Approximate values from a learned model for materials that may not exist.

CaMgO<sub>16</sub>Sc<sub>4</sub>Y<sub>4</sub> in Cm by ML-GW (G0W0@r²SCAN) -> estimated minimum direct band gap 5.8 eV